Predictions of a model fitted to DFT for possibly hypothetical materials (not first-principles results)

intermetallic Hf3Ru4Zn [P4/mmm, #123] / ML-r2SCAN / wavelength of the dip in R(λ): 517 nm
Ag3 Ge2 Sc3 Si1 [P-62m, #189] / ML-r2SCAN / wavelength of the dip in R(λ): 581 nm